Machine-learning estimates, not calculations

- Fm3̄m SnF₃ (100)/Fm3̄m CaTe (100): estimated r2SCAN+rVV10 work of separation 0.62 J/m²